ML-r²SCAN gives an YRh5/InAlP2(001) Schottky contact a γ_int of -1.4 J/m². ML-r²SCAN predicts that TaNi2Ga on Ge(111) has a γ_int of 0.7 J/m².